orthorhombic BaHo2NiO5 (space group Immm) by ML-DFT-r2SCAN => ion-clamped dielectric constant (r²SCAN) 4.5
Zr2In2NiMo5F34 (space group C2/c) by ML-DFT-HSE06 => optical permittivity ε_opt 2.4
Zn2InMoO5 (space group R3m) by ML-DFT-HSE06 => optical permittivity ε_opt 4.4
NaGdSe2 (space group R-3m) by ML-DFT-HSE06 => optical permittivity ε_opt 5.4